a VB/AlGaN2(0001) Schottky contact was studied in ML-r2SCAN meta-GGA, where its interface energy equals 2.19 J/m2.